Machine-learning estimates, not calculations

Task: estimate the surrogate r2SCAN+rVV10 result for Sr(001) on NiSi2(110) (fluorite structure) (remark: this method has passed no lab check, and failed one on pairs that react).
Answer: reversible work per unit area to separate the interface into two free surfaces 1.94 J/m²

Task: estimate the surrogate r2SCAN+rVV10 result for Zr(0001) (P6_3/mmc) on Ti2O3(0001) (R-3c).
Answer: work per unit area to separate the interface into two free surfaces 2.46 J/m²

Task: estimate the surrogate r2SCAN+rVV10 result for Sb(0001) (R-3m) on RbTmO2(10-14) (R-3m) (remark: this method failed a lab check: work of separation).
Answer: work per unit area to separate the interface into two free surfaces 0.33 J/m²

Q: What does surrogate r2SCAN+rVV10 give for TaAs(103) (I4_1md) on ZrRu(100) (Pm-3m)?
A: The work per unit area to separate the interface into two free surfaces is 3.54 J/m².